Machine-learning estimates, not calculations

crystal; method; remark; result
Pnma Pt2Ge3(001) on P-3m1 ZrTe2(0001); estimated r2SCAN+rVV10; -; ideal work of separation (W_sep) 0.6 J/m²
TiSi(110)/Pt(110); estimated r2SCAN+rVV10; -; ideal work of separation (W_sep) 4.68 J/m²
HoTe(100)/In(001); estimated r2SCAN+rVV10; -; ideal work of separation (W_sep) 0.92 J/m²
RuB2(001)/Na(100); estimated r2SCAN+rVV10; -; ideal work of separation (W_sep) 1.71 J/m²
Nb4AlC3(0001)/LaZn5(0001); estimated r2SCAN+rVV10; -; ideal work of separation (W_sep) 4 J/m²
ScGe(010)/Th2N2Te(102); estimated r2SCAN+rVV10; this method failed a lab check: work of separation; ideal work of separation (W_sep) 1.32 J/m²
ZrGe(001)/LaGa2(0001); estimated r2SCAN+rVV10; -; ideal work of separation (W_sep) 2.04 J/m²
body-centered cubic W(111)/ZrPtGe(001); estimated r2SCAN+rVV10; -; ideal work of separation (W_sep) 4.21 J/m²
NiSi2(110)/VNi3(101); estimated r2SCAN+rVV10; -; ideal work of separation (W_sep) 4.24 J/m²
YB6(110)/Pt3Ge(112); estimated r2SCAN+rVV10; -; ideal work of separation (W_sep) 3.5 J/m²
Pbcn W2C(010) on P42/mnm IrO2(101); estimated r2SCAN+rVV10; -; ideal work of separation (W_sep) 4.45 J/m²
MnIr(110)/rhombohedral Al2O3(11-23); estimated r2SCAN+rVV10; this method failed a lab check: work of separation; ideal work of separation (W_sep) 2.14 J/m²
YPt3(100)/Ca(100); estimated r2SCAN+rVV10; -; ideal work of separation (W_sep) 3.55 J/m²
Fm-3m TiC(100) on Fm-3m Au(111); estimated r2SCAN+rVV10; -; ideal work of separation (W_sep) 1.65 J/m²
Pmmn Cu3Al(100) on Pm-3m NdZn(100); estimated r2SCAN+rVV10; -; ideal work of separation (W_sep) 2.46 J/m²
Zr2Si(001)/Ba5Sb4(100); estimated r2SCAN+rVV10; this method failed a lab check: work of separation; ideal work of separation (W_sep) 2 J/m²
Pt(111) on Y2Si2O7(110) (thortveitite structure); estimated r2SCAN+rVV10; this method failed a lab check: a work of adhesion's change between two substrates; separation work 1.15 J/m²
zinc-blende BN(100)/Rb2Se3(010); estimated r2SCAN+rVV10; -; ideal work of separation (W_sep) 0.86 J/m²
tetragonal YSi2(103)/YPt2(100); estimated r2SCAN+rVV10; -; ideal work of separation (W_sep) 2.94 J/m²
Hf(0001)/Ga(111); estimated r2SCAN+rVV10; -; ideal work of separation (W_sep) 3.3 J/m²
Pnma SrRuO3(010) on Pm-3m HoTl(110); estimated r2SCAN+rVV10; -; ideal work of separation (W_sep) 4.42 J/m²
Nb3Sn(100)/TmTl(100); estimated r2SCAN+rVV10; -; ideal work of separation (W_sep) 3.07 J/m²
Fm-3m Au(110) on R-3m Ca2PI(10-14); estimated r2SCAN+rVV10; this method failed a lab check: work of separation; ideal work of separation (W_sep) 1.47 J/m²
Os(0001) on SiO2(110) (rutile structure); estimated r2SCAN+rVV10; this method failed a lab check: a work of adhesion's change between two substrates; separation work 1.05 J/m²